Properties predicted by machine learning for known or invented materials (not first-principles results):

Compound, Symmetry, Case, Method, Remark, Result
CaSnO3/AgSbO3 on CaHf0.75Ge0.25O3(001), -, -, an ML model of a dielectric-dependent hybrid + spin-orbit coupling, this method failed a lab check, valence band lineup (CaSnO3 measured from AgSbO3) -1.47 eV
In0.3125Al0.6875As0.5625P0.4375/magnesium sulfide grown on Al0.4375Ga0.5625P(001), -, -, ML-HSE06 + spin-orbit coupling, this method failed a lab check, valence band lineup (In0.3125Al0.6875As0.5625P0.4375 measured from MgS) 2.29 eV
copper(111)/single-layer hafnium diselenide junction, -, -, ML-r²SCAN+rVV10, -, unrelaxed work of adhesion 0.88 J/m^2
monoclinic Rb2MoO4, -, carbon on the molybdenum site, ML-HSE06, further charges may be stable, (0/−) charge transition level above the VBM 3.39 eV
copper germanium selenide (010) contacted by magnesium(0001), -, -, ML-r²SCAN+rVV10 with HSE06 band edges, this method failed a lab check, Schottky barrier height for electrons -0.13 eV
Nb2MoTe4Se2, R3m, -, ML-r²SCAN+rVV10, -, shear modulus 24.5 GPa
Ba2Cu2PtO6(0001), R-3m, from the bulk band edges, ML-r²SCAN, -, ionisation energy 2.71 eV
BaBi6Te10, R-3m, -, ML-r²SCAN+rVV10, without LO-TO splitting, maximum zone-center phonon frequency (no LO-TO splitting) 150 cm^-1
β-Al0.5In0.25Ga1.25O3/β-Al1.25In0.25Ga0.5O3 grown on β-In0.25Ga1.75O3(−201), -, -, an ML model of a dielectric-dependent hybrid + spin-orbit coupling, this method failed a lab check, valence band lineup (β-Al0.5In0.25Ga1.25O3 measured from β-Al1.25In0.25Ga0.5O3) 0.28 eV
platinum(111)/single-layer tungsten diselenide junction, -, -, ML-r²SCAN+rVV10, -, unrelaxed work of adhesion 0.94 J/m^2
amorphous Al84La8Si8 oxide, -, -, ML-HSE06, a learned potential made the glass, predicted E_gap (incl. tail states) 5.35 eV
Zn3Ga2WSe5O4(111), P-1, from the bulk band edges, ML-HSE06, -, ionisation energy 6.35 eV